ML-r2SCAN predicts that Sr2La [P-3m1] has an elastic shear modulus of 7.9 GPa.

ML-r2SCAN predicts that Si₂ON₂ [Pbcn] has an elastic shear modulus of 107 GPa.